ML-r²SCAN gives the (100) surface plane of Sr₂₂La₂Zn₇O₃₂ (Pmmn) a surface energy of 0.69 J/m2.